Surrogate-model predictions

{"compound": "4H-SiC", "space_group": "P63mc", "system": "B on Si's site next to Be on C's site", "method": "ML-estimated HSE06 hybrid DFT", "remark": "shallow levels aren't counted", "transition level ε(−1/−2) measured from the VBM [eV]": 1.9}
{"compound": "monoclinic HfO2", "system": "fluorine interstitial defect paired with an iron interstitial defect", "method": "ML-predicted HSE06 hybrid DFT", "remark": "shallow levels aren't counted", "transition level ε(−1/−3) measured from the VBM [eV]": 5.59}